| compound | space group | method | conduction-band effective mass [m_0] |
|---|---|---|---|
| Tb3CuO6 | P-1 | ML-r²SCAN+U | 1.9 |
| La2PdTe3 | Pnma | ML-r²SCAN+rVV10 | 0.6 |
| NaGaAs2O7 | P21/c | ML-r2SCAN | 0.4 |
| Ac2Ga3Ge2As3O19 | Cm | ML-r²SCAN, without spin-orbit coupling, over all directions | 0.4 |
| CsNaTiS3 | Cmcm | ML-r²SCAN+rVV10 | 1.1 |
| K2HfO3 | C2/c | ML-r2SCAN | 0.5 |
| maleevite (BaSi2B2O8) | - | ML-r2SCAN | 0.5 |
| K2NaMoBr6 | Fm-3m | ML-r²SCAN+U+rVV10 | 0.8 |
| Dy6WO12 | R-3 | ML-r2SCAN | 7 |
| C13H16AgClAs2 | P-1 | ML-r²SCAN+rVV10 | 3 |
| CsTiI3 | C2/m | ML-r²SCAN+U+rVV10 | 12 |
| Cs2PoO3 | P321 | ML-r²SCAN+rVV10 | 1.5 |
| BaTiGe2O7 | C2 | ML-r2SCAN | 10 |
| CaSn(PO4)2 | P-3 | ML-r2SCAN | 0.7 |
| LaZrTa3O11 | P-42m | ML-r²SCAN+rVV10 | 1.2 |
| NaCdPO4 | Pnma | ML-r²SCAN+rVV10 | 0.4 |